Approximate values from a learned model (not simulated directly):

When Ni_Bi in Bi₂DyO₄I [P4/mmm] (growth conditions most conducive to defect formation) is calculated with ML-r2SCAN with HSE06 band edges (remark: further charges may be stable), the defect formation energy at the valence band maximum (q = +1) is 2.0 eV. We ran ML-r2SCAN with HSE06 band edges on interstitial Nb in YNbO4 [C2/c] (in the growth that favours it most) (remark: further charges may be stable) and found that its defect formation energy at the valence band maximum (q = +1) is -0.8 eV. When Cu_La in lanthanum orthoantimonate [P2₁/c] (growth conditions most conducive to defect formation) is calculated with ML-r2SCAN with HSE06 band edges (remark: further charges may be stable), the defect formation energy at the valence band maximum (q = +1) is 1.4 eV. We ran ML-r2SCAN with HSE06 band edges on Cl_S in lithium orthothioborate [Pnma] (growth conditions most conducive to defect formation) (remark: further charges may be stable) and found that its defect formation energy at the valence band maximum (q = +1) is -0.4 eV. When Ag_Al in Al₁₁AgO₁₇ [Cmcm] (growth conditions most conducive to defect formation) is calculated with ML-r2SCAN with HSE06 band edges (remark: further charges may be stable), the defect formation energy at the valence band maximum (q = +1) is 2.4 eV. When Ni_Li in lithium tetrafluoroaurate [C2/c] (growth conditions most conducive to defect formation) is calculated with ML-r2SCAN with HSE06 band edges (remark: further charges may be stable), the defect formation energy at the valence band maximum (q = +1) is -1.2 eV. We ran ML-r2SCAN with HSE06 band edges on Cd vacancy in HgCdSe2 [I-42d] (in the growth that favours it most) (remark: further charges may be stable) and found that its defect formation energy at the valence band maximum (q = +1) is 1.6 eV. We ran ML-r2SCAN+rVV10 with HSE06 band edges on Hᵢ in Al₂Ag₂Se₃S [C2] (growth conditions most conducive to defect formation) (remark: further charges may be stable) and found that its defect formation energy at the valence band maximum (q = +1) is 0.4 eV.